Surrogate-model predictions

ML-estimated r2SCAN+rVV10 gives AgAuF4(110) with a FePd(001) overlayer (remark: this method failed a lab check: work of separation) an interfacial work of separation of 3 J/m2.
ML-estimated r2SCAN+rVV10 predicts that I4/mmm Y2BiO2(103) on I4/mcm SrS2(112) (remark: this method failed a lab check: work of separation) has an interfacial work of separation of 0.96 J/m2.
ML-estimated r2SCAN+rVV10 gives NbIr3(100) with a TiSe(10-10) overlayer an interfacial work of separation of 3.28 J/m2.
ML-estimated r2SCAN+rVV10 gives ScPd3(111) with an InTe(111) overlayer an interfacial work of separation of 2.01 J/m2.